Estimates, from a fitted model

# ML-estimated energy gap [electronvolts]; ML-estimated volume per atom [Å³]
K2Mn3Se4 (Fddd), 2.30, 26.5
Cs2Sn0.91In0.1I5.9, 1.21, 44.5
HoTe2ClO4, 3.44, 17.35
Li2In2SiN4O12, 4.21, 11.98
Hg2.8Cd0.2PS4Cl, 2.62, 23.9
BaCaZnAs2, 1.10, 26.6
Cs2MgGe3O8, 5.28, 17.10
Ga0.815Cu0.88Ge0.136As0.034S2, 2.19, 18.94